Learned estimates of DFT results for known or invented materials (not simulated directly)

With ML-r2SCAN, we obtain for LiGaSiO4 [Pna2_1] an estimated band gap of 4.95 eV.

With ML-r²SCAN+U, we obtain for La2CuCrO6 [C2] a K0 of 167 GPa.

With ML-r²SCAN with HSE06 band edges, we obtain for Au_i in BiAuSc2O6 [Cm] (remark: further charges may be stable) an ε(0/+) − Ev of 1.80 eV.

Calculations on CuCoGaF6 [P-31c] with ML-r²SCAN+U yield an electron effective mass of 0.53 m₀.